formula  symmetry  case  method  result
CoMn2Rh  I4/mmm  -  ML-r²SCAN  hydrostatic bulk modulus 151 GPa
Ni-Sr-Al compound NiSrAl₂  Fm3̄m  -  ML-r²SCAN  mean sound speed 3.3 km/s
Ti3Rh4Sb4  R3  -  ML-r²SCAN  strongest infrared line's intensity 1841 km/mol
Zr2Ti2Sb2RuN  R-3m  -  ML-r²SCAN  wavelength (dip in reflectance) 494 nm
Sc-Cu-Sn compound ScCuSn₂  Cmcm  -  ML-r²SCAN  highest plasma frequency 4.1 eV
Sc3MgO  Imma  -  ML-r²SCAN  daylight through a 10 nm film 33 %
Ca5(PO4)3Br  P63/m  -  ML-r²SCAN  birefringence 0.01
film of hexagonal WC(112̄0) on tetragonal YSi₂(001)  -  -  ML-r2SCAN+rVV10  contact potential 0.2 eV
sodium barium bismuth oxide (NaBa₃BiO₆)  R3̄c  at 300 K  ML-r²SCAN  median free path (heat carriers) 41 nm
zinc strontium oxide (Zn₃SrO₄)  Pmn2₁  (1 1 0) surface  ML-r²SCAN  predicted gap at face 1.6 eV
Ba₂O₁₄Si₃Sr₄Ti  Cmcm  at 300 K  ML-r²SCAN  median free path (heat carriers) 13 nm
Ba-Mg-Co compound Ba₂MgCo₂  Cmmm  -  ML-r²SCAN  magnetisation 0.05 T